Crystal & Space group & Functional & Result \\
\hline
F$_{6}$LiSi & P-1 & ML-r2SCAN & hydrostatic bulk modulus 21 GPa \\
C$_{12}$H$_{14}$O$_{16}$Co$_{3}$(001) surface & P-1 & ML-r2SCAN+rVV10 & tensile surface stress averaged over directions 0.1 N/m \\
Bi$_{2}$PuZn & P4/nmm & ML-r2SCAN & density 11 g/cm³ \\
Ba$_{2}$Li$_{3}$O$_{6}$Ta & Fddd & ML-r2SCAN & predicted least direct gap 4.1 eV \\